# Surrogate-model predictions

We ran ML-r²SCAN on amorphous Zr35N55W10 (remark: a learned potential made the glass) and found that its density ρ is 7.2 g/cc.

We ran ML-r2SCAN+rVV10 on non-crystalline S26Se74 (remark: a learned potential made the glass) and found that its density ρ is 3.6 g/cc.

When a-Ni86K14 is calculated with ML-r²SCAN (remark: a learned potential made the glass), the density ρ is 6.9 g/cc.

When non-crystalline Mo71N17Ti12 is calculated with ML-r²SCAN (remark: a learned potential made the glass), the density ρ is 8.9 g/cc.